ML estimates (not simulated directly):

- β-(Al0.625Ga0.375)2O3/β-Al0.5In0.25Ga1.25O3 heterojunction (substrate: β-In2O3(−201)): an ML model of a dielectric-dependent hybrid + SOC (remark: this method failed a lab check) CBM of β-Al0.5In0.25Ga1.25O3 relative to β-Al1.25Ga0.75O3 -0.64 eV
- β-AlGaO3/β-Al1.5In0.25Ga0.25O3 heterojunction (substrate: β-Al0.25In0.25Ga1.5O3(−201)): an ML model of a dielectric-dependent hybrid + SOC (remark: this method failed a lab check) CBM of β-Al1.5In0.25Ga0.25O3 relative to β-AlGaO3 0.21 eV
- Sr0.5Pb0.5HfO3/Ba0.5Sr0.5ZrO3 heterojunction (substrate: SrZrO3(001)): an ML model of a dielectric-dependent hybrid + SOC (remark: this method failed a lab check) CBM of Ba0.5Sr0.5ZrO3 relative to Sr0.5Pb0.5HfO3 0.18 eV
- AgTa0.25Nb0.75O3/PbGeO3 heterojunction (substrate: LaAlO3(001)): an ML model of a dielectric-dependent hybrid + SOC (remark: this method failed a lab check) CBM of PbGeO3 relative to AgTa0.25Nb0.75O3 -1.27 eV
- β-Al0.75In0.5Ga0.75O3/β-(Al0.125Ga0.875)2O3 heterojunction (substrate: β-Al0.75Ga1.25O3(−201)): an ML model of a dielectric-dependent hybrid + SOC (remark: this method failed a lab check) CBM of β-Al0.25Ga1.75O3 relative to β-Al0.75In0.5Ga0.75O3 0.07 eV
- β-Al0.75Ga1.25O3/β-Al1.5Ga0.5O3 on β-Ga2O3(001): an ML model of a dielectric-dependent hybrid + SOC (remark: this method failed a lab check) CBM of β-Al1.5Ga0.5O3 relative to β-Al0.75Ga1.25O3 0.64 eV
- LaAl0.75Sc0.25O3/CaSnO3 heterojunction (substrate: LSAT(001)): an ML model of a dielectric-dependent hybrid + SOC (remark: this method failed a lab check) CBM of CaSnO3 relative to LaAl0.75Sc0.25O3 -1.48 eV
- NaTa0.75Sb0.25O3/BiScO3 heterojunction (substrate: SrTiO3(001)): an ML model of a dielectric-dependent hybrid + SOC (remark: this method failed a lab check) CBM of BiScO3 relative to NaTa0.75Sb0.25O3 0.12 eV
- SrTiO3/Sr0.5Pb0.5Zr0.25Sn0.75O3 heterojunction (substrate: BaSnO3(001)): an ML model of a dielectric-dependent hybrid + SOC (remark: this method failed a lab check) CBM of Sr0.5Pb0.5Zr0.25Sn0.75O3 relative to SrTiO3 1.23 eV
- LaGa0.5Lu0.5O3/Sr0.5Pb0.5TiO3 on K0.5Ag0.5NbO3(001): an ML model of a dielectric-dependent hybrid + SOC (remark: this method failed a lab check) CBM of Sr0.5Pb0.5TiO3 relative to LaGa0.5Lu0.5O3 -3.30 eV
- KTa0.25Sb0.75O3/Sr0.5Pb0.5TiO3 on SrTiO3(001): an ML model of a dielectric-dependent hybrid + SOC (remark: this method failed a lab check) CBM of Sr0.5Pb0.5TiO3 relative to KTa0.25Sb0.75O3 0.81 eV
- AgTa0.25Sb0.75Se3/Sr0.5Pb0.5TiO3 on BaHf0.5Ge0.5O3(001): an ML model of a dielectric-dependent hybrid + SOC (remark: this method failed a lab check) CBM of Sr0.5Pb0.5TiO3 relative to AgTa0.25Sb0.75Se3 0.26 eV
- β-Al0.25In0.25Ga1.5O3/β-Al1.25In0.5Ga0.25O3 heterojunction (substrate: β-Ga2O3(010)): an ML model of a dielectric-dependent hybrid + SOC (remark: this method failed a lab check) CBM of β-Al1.25In0.5Ga0.25O3 relative to β-Al0.25In0.25Ga1.5O3 0.41 eV
- LaScO3/Ba0.5Pb0.5Hf0.25Sn0.75O3 heterojunction (substrate: PbSn0.5Ti0.5O3(001)): an ML model of a dielectric-dependent hybrid + SOC (remark: this method failed a lab check) CBM of Ba0.5Pb0.5Hf0.25Sn0.75O3 relative to LaScO3 -1.84 eV
- PbTiO3/Sr0.5Ca0.5ZrO3 on SrTiO3(001): an ML model of a dielectric-dependent hybrid + SOC (remark: this method failed a lab check) CBM of Sr0.5Ca0.5ZrO3 relative to PbTiO3 2.08 eV
- BaTiO3/Ba0.5Sr0.5TiO3 heterojunction (substrate: PrScO3(001)): an ML model of a dielectric-dependent hybrid + SOC (remark: this method failed a lab check) CBM of Ba0.5Sr0.5TiO3 relative to BaTiO3 0.04 eV